compound; symmetry; case; theory; remark; result
Hg11GeTe4S8; P1; -; ML-r2SCAN+rVV10; -; predicted band-gap energy 0.04 eV
single-layer SnSe on a Mo (110) electrode; -; -; ML-r2SCAN+rVV10; -; energy per unit area to separate the interface into unrelaxed slabs 3.83 J m-2
Sc7Co2Tc2Pt; Pmma; -; ML-r²SCAN; -; resistivity ρ at 300 K 63 μΩ·cm
NbV3O10; P4; -; ML-r2SCAN+U; -; heat of formation -2.45 eV per atom
MgGa14Sn; Amm2; V_Sn⁰ defect, Sn-rich; ML-r2SCAN+rVV10; -; energy of formation 0.12 eV
Ba6As3P; P21/c; -; ML-r2SCAN and r2SCAN+rVV10; -; static relative permittivity 16.7
Mo3Ge2; P321; pair of Ge_Mo and Mo_Ge antisite defects, charge: 0; ML-r²SCAN; -; site-exchange energy for two neighboring atoms 2.37 eV
MgZnS2; P21/c; -; ML-r2SCAN+rVV10; -; effective mass of a hole (m*_h) 1.29 mₑ
Si0.875Sn0.125/MgS on ZnTe(001); -; -; ML-HSE06 with spin–orbit coupling; this method failed a lab check; band offset CBM(second layer) − CBM(first layer) 0.99 eV
In0.125Al0.5625Ga0.3125N/Al0.875Ga0.125N heterojunction, (0001) orientation, at the in-plane lattice constant of ZnO; -; -; ML-HSE06 with spin–orbit coupling; this method failed a lab check; band offset VBM(first layer) − VBM(second layer) 0.15 eV
RhP2; P21/c; Pt on P's site; ML-HSE06; further charges may be stable; (0/1+) level relative to the valence band maximum 0.31 eV
ScZrSnC; P-3m1; V_C migration, path: the easiest; ML-r2SCAN on a learned potential's paths; -; migration energy barrier 2.95 eV
CoGeTeO6; Cmm2; at 300 K; ML-r2SCAN+U; -; isotope-pure lattice thermal conductivity (LTC) 19.3 W/m·K
Bi2GeTe4 (0001)/BaCO3 (001) interface; -; -; ML-r2SCAN+rVV10 with HSE06 band edges; -; band offset VBM(film) − VBM(substrate) 0.85 eV
BaF2 (111)/KLaO2 (10-14) interface; -; -; ML-r2SCAN+rVV10; this method failed a lab check; work of separation W_sep 0.49 J m-2
La4Sn5Si2; P2/m; (100) surface; ML-r²SCAN; -; surface energy γ 0.67 J m-2
PtGe2 (110)/Te2O5 (100) interface; -; -; ML-r2SCAN+rVV10; this method failed a lab check; work of separation W_sep 1.55 J m-2
lutetium niobate (LuNbO4); I41/a; W_Nb defect, Δμ at the growth limit of lowest defect ΔH_f; ML-r2SCAN with HSE06 band edges; further charges may be stable; E_form (E_F at midgap) -1.18 eV
Ag2GeS3; Cmc21; Mg_Ge defect; ML-r2SCAN with HSE06 band edges; further charges may be stable; (1−/0) level relative to the valence band maximum 0.43 eV
Ca2BiI; R-3m; (0001) face, from the bulk band edges; ML-r2SCAN+rVV10; -; ionization energy 4.35 eV
Ga2Sn2O3; P21/m; -; ML-r²SCAN; -; plasma frequency ω_p 4.33 eV
a-Te-Zn-In (20 at.% Zn and 7 at.% In, balance Te); -; -; ML-r²SCAN; a learned potential made the glass; static dielectric constant ε_0 25.7
In5SnBi3; P-43m; (210) face; ML-r2SCAN+rVV10; -; surface energy γ 0.51 J m-2
Sb4MgO8; P-1; (1-10) surface, from the bulk band edges; ML-r²SCAN; -; ionization energy 5.61 eV
InAlAs2 (001)/RuAl interface; -; -; ML-r²SCAN; -; specific interfacial energy 1.03 J m-2
CuPd(110) on V-ended V3Si(001) (A15 structure); -; -; ML-r2SCAN+rVV10; this method failed a lab check; work of separation W_sep 4.09 J m-2
monolayer HfS2 on Ru(0001); -; -; ML-r2SCAN+rVV10; -; energy per unit area to separate the interface into unrelaxed slabs 1.62 J m-2
Sb3V7O25; P4/n; (001) surface; ML-r²SCAN; -; ΔE_ads(CO) at the r²SCAN level -0.36 eV
single-layer HfSe2 on a TiS2 electrode; -; -; ML-r2SCAN+rVV10; -; energy per unit area to separate the interface into unrelaxed slabs 0.24 J m-2
Rb5GeO3(NH)(NH2); P1; -; ML-HSE06; -; predicted band-gap energy 3.14 eV
LuRh3B2; P6/mmm; -; ML-r²SCAN; -; plasma frequency ω_p 4.91 eV
H-terminated diamond (100)/V3Pt interface; -; -; ML-r²SCAN; -; specific interfacial energy 2.84 J m-2